# Approximate values from a learned model for materials that may not exist

According to ML-r²SCAN+U, orthorhombic La$_2$Co$_8$Bi$_3$As$_3$O$_{23}$ [Pnma] has a m$_e$* of 1.29 m_e. At the ML-HSE06 + SOC level, the GaSb$_{0.5}$As$_{0.5}$/Al$_{0.625}$Ga$_{0.375}$P$_{0.75}$Sb$_{0.25}$ heterojunction, strained to InP (001) (remark: this method failed a lab check) shows an E$_c$(second layer) - E$_c$(first layer) of 0.01 eV. According to ML-r²SCAN+rVV10 with HSE06 band edges, the orthorhombic Ca$_2$Ge (011)/rock-salt NiO (100) heterointerface has an E$_v$(film) - E$_v$(substrate) of 2.47 eV. According to ML-DFT-PBEsol, orthorhombic strontium gallium oxide (SrGa$_2$O$_4$) [Pnma] has a formation energy per atom of -2.21 eV per atom. At the ML-DFT-r2SCAN level, As4W3Se8S4 [C2] shows a static relative permittivity of 9.0. At the ML-DFT-r2SCAN level, Rh and Al on each other's sites in AlRh3 [C222] (charge: 0) shows an energy required to interchange two atoms on nearby lattice sites of 1.06 eV. At the ML-r²SCAN+rVV10 level, trigonal Co$_2$AlSi$_2$ (01-11) deposited on tetragonal Pd$_4$S (100) (remark: this method failed a lab check) shows a work of separation W$_{sep}$ of 3.97 J m-2. At the ML-r²SCAN with HSE06 band edges level, a PdSb contact on AlGaAs$_2$ (110) (remark: this method failed a lab check) shows a Φ$_{Bn}$ of 1.03 eV. At the ML-r²SCAN with HSE06 band edges level, Sc on Y's site in Y2CrS4 [Pca21] (in the growth that favours it most) (remark: further charges may be stable) shows a defect formation energy at mid-gap of 0.17 eV. According to ML-r²SCAN with HSE06 band edges, a PtGe contact on Ge (110) (remark: this method failed a lab check) has a Φ$_{Bn}$ of 0.69 eV. At the ML-r²SCAN with HSE06 band edges level, Si on the Ca site in monoclinic CaSi$_4$O$_9$ [C2] (at the chemical potential limit most favorable to the defect) (remark: further charges may be stable) shows a defect formation energy at mid-gap of 2.91 eV. According to ML-DFT-r2SCAN, rhombohedral Y$_8$InTe$_4$S$_3$ [R-3m] has a Drude plasma frequency of 2.62 eV. According to ML-DFT-r2SCAN, the (001) surface of SrRu2As2 [I4/mmm] has a vacuum work function of 1.56 eV. At the ML-r²SCAN+rVV10 level, the (0 1 0) face of orthorhombic lanthanum nickel germanide (LaNiGe$_2$) [Cmcm] shows a surface energy σ of 1.54 J m-2. According to ML-r²SCAN+rVV10, amorphous Hf33Ge32Ba25La10 oxide (remark: a learned potential made the glass) has a Young's modulus of 73 GPa. According to ML-DFT-r2SCAN, rhombohedral zinc iridium titanium silicide (Zn$_6$IrTi$_6$Si$_2$) [R3m] has a predicted band gap of 0.00 eV. At the ML-HSE06 + SOC level, the InP/Hg$_{0.375}$Zn$_{0.625}$S$_{0.6875}$Se$_{0.3125}$ heterojunction, strained to GaAs (001) (remark: this method failed a lab check) shows an E$_v$(first layer) - E$_v$(second layer) of 0.55 eV. At the ML-r²SCAN+rVV10 with HSE06 band edges level, monolayer SnS on Zr(0001) (remark: this method failed a lab check) shows a Φ$_{Bn}$ of 1.06 eV. At the ML-DFT-r2SCAN level, Ta and W on each other's sites in tetragonal intermetallic TaW$_7$ [P4/mmm] (charge: 0) shows an energy required to interchange two atoms on nearby lattice sites of -0.04 eV. According to ML-r²SCAN+rVV10, cubic magnesium manganese oxide (MgMnO$_2$) [Ia-3d] has a predicted band gap of 2.02 eV. At the ML-r²SCAN+rVV10 with HSE06 band edges level, single-layer WSSe (Se side down) contacted by Al (110) (remark: this method failed a lab check) shows a Φ$_{Bn}$ of 0.69 eV. At the ML-r²SCAN+rVV10 level, monolayer InSe on Rh(110) shows an unrelaxed work of adhesion of 1.97 J m-2. At the ML-DFT-r2SCAN level, a MoN contact on diamond (111) shows an interfacial energy of 0.36 J m-2. At the ML-r²SCAN with HSE06 band edges level, N replacing Se in orthorhombic cesium selenide (Cs$_2$Se$_2$) [Pbam] (at the chemical potential limit most favorable to the defect) (remark: further charges may be stable) shows a defect formation energy at mid-gap of 3.92 eV. According to ML-DFT-r2SCAN, trigonal LiTl$_3$(SeO$_4$)$_2$ [P-3m1] has an effective hole mass of 2.36 m_e. At the ML-r²SCAN on a learned potential's paths level, diffusion of interstitial Rh in tetragonal La$_6$Ta$_2$Ti$_8$PRh$_4$ [I-4m2] (path: the easiest) shows a migration barrier of 0.82 eV. According to ML-DFT-HSE06, the (1 0 0) face of monoclinic gallium tungsten nitride (Ga$_2$WN$_4$) [Cc] (from the bulk band edges) has an E$_{vac}$ − E$_{VBM}$ of 6.78 eV. According to ML-r²SCAN+U, Mo3Rh2O12 [R-3] has a predicted band gap of 1.73 eV. According to ML-DFT-r2SCAN, orthorhombic Ba$_5$InGa$_2$Sn$_8$O [Immm] has a Drude plasma frequency of 2.47 eV. At the ML-r²SCAN+rVV10 level, non-crystalline Ga$_{0.45}$Te$_{0.39}$Se$_{0.16}$ (remark: a learned potential made the glass) shows a density of 5.23 g/cm3. At the ML-r²SCAN+rVV10 level, monoclinic SrCaGeS$_4$ (1 0 -1) [P2$_1$/m] (from the bulk band edges) shows an E$_{vac}$ − E$_{VBM}$ of 4.82 eV. According to ML-HSE06 + SOC, Cd0.4375Mg0.5625Se/ZnTe on GaSb(110) (remark: this method failed a lab check) has an E$_c$(second layer) - E$_c$(first layer) of 0.88 eV.